Q: What does ML-HSE06 + spin-orbit coupling give for the interface of Ge<sub>0.34375</sub>Si<sub>0.65625</sub> with Sn (substrate: GaAs(001)) (remark: this method failed a lab check)?
A: The E<sub>v</sub>(first layer) - E<sub>v</sub>(second layer) is -0.5 eV.

Task: estimate the ML-HSE06 + spin-orbit coupling result for Zn0.3125Cd0.6875Se/Al0.3125Ga0.6875As0.4375Sb0.5625 on InP(001) (remark: this method failed a lab check).
Answer: E<sub>v</sub>(first layer) - E<sub>v</sub>(second layer) -1.2 eV

Task: estimate the ML-HSE06 + spin-orbit coupling result for the interface of InSb<sub>0.0625</sub>As<sub>0.9375</sub> with In<sub>0.5625</sub>Al<sub>0.375</sub>Ga<sub>0.0625</sub>As<sub>0.75</sub>P<sub>0.25</sub> (substrate: InP(001)) (remark: this method failed a lab check).
Answer: E<sub>v</sub>(first layer) - E<sub>v</sub>(second layer) 0.5 eV

Q: What does ML-HSE06 + spin-orbit coupling give for the interface of In<sub>0.3125</sub>Ga<sub>0.6875</sub>As<sub>0.375</sub>Sb<sub>0.625</sub> with In<sub>0.75</sub>Al<sub>0.0625</sub>Ga<sub>0.1875</sub>As<sub>0.875</sub>Sb<sub>0.125</sub> (substrate: InAs(001)) (remark: this method failed a lab check)?
A: The E<sub>v</sub>(first layer) - E<sub>v</sub>(second layer) is 0.3 eV.

Q: What does ML-HSE06 + spin-orbit coupling give for the interface of Ge<sub>0.90625</sub>Si<sub>0.09375</sub> with Ge<sub>0.375</sub>Si<sub>0.625</sub> (substrate: GaAs(001)) (remark: this method failed a lab check)?
A: The E<sub>v</sub>(first layer) - E<sub>v</sub>(second layer) is 0.3 eV.

Q: What does ML-HSE06 + spin-orbit coupling give for the interface of GaSb with In<sub>0.4375</sub>Al<sub>0.5625</sub>As<sub>0.5625</sub>Sb<sub>0.4375</sub> (substrate: GaSb(001)) (remark: this method failed a lab check)?
A: The E<sub>v</sub>(first layer) - E<sub>v</sub>(second layer) is 0.5 eV.

Task: estimate the ML-HSE06 + spin-orbit coupling result for the interface of Ga<sub>0.5</sub>In<sub>0.5</sub>As with AlSb<sub>0.5</sub>P<sub>0.5</sub> (substrate: In<sub>0.125</sub>Al<sub>0.875</sub>Sb(001)) (remark: this method failed a lab check).
Answer: E<sub>v</sub>(first layer) - E<sub>v</sub>(second layer) 0.2 eV

Task: estimate the ML-HSE06 + spin-orbit coupling result for the interface of GaAs with GaP<sub>0.375</sub>As<sub>0.625</sub> (substrate: AlAs(001)) (remark: this method failed a lab check).
Answer: E<sub>v</sub>(first layer) - E<sub>v</sub>(second layer) 0.1 eV

Task: estimate the ML-HSE06 + spin-orbit coupling result for the interface of Ge with Si<sub>0.6875</sub>Ge<sub>0.28125</sub>Sn<sub>0.03125</sub> (substrate: Ge(110)) (remark: this method failed a lab check).
Answer: E<sub>v</sub>(first layer) - E<sub>v</sub>(second layer) 0.4 eV

Q: What does ML-HSE06 + spin-orbit coupling give for the interface of InAs with AlSb<sub>0.9375</sub>As<sub>0.0625</sub> (substrate: GaSb(001)) (remark: this method failed a lab check)?
A: The E<sub>v</sub>(first layer) - E<sub>v</sub>(second layer) is -0.2 eV.

Q: What does ML-HSE06 + spin-orbit coupling give for Si0.40625Ge0.5Sn0.09375/Si0.9375Ge0.0625 on Si(001) (remark: this method failed a lab check)?
A: The E<sub>v</sub>(first layer) - E<sub>v</sub>(second layer) is 0.8 eV.

Task: estimate the ML-HSE06 + spin-orbit coupling result for the interface of Al<sub>0.375</sub>Ga<sub>0.625</sub>As<sub>0.9375</sub>P<sub>0.0625</sub> with In<sub>0.4375</sub>Al<sub>0.0625</sub>Ga<sub>0.5</sub>P (substrate: GaAs(110)) (remark: this method failed a lab check).
Answer: E<sub>v</sub>(first layer) - E<sub>v</sub>(second layer) 0.3 eV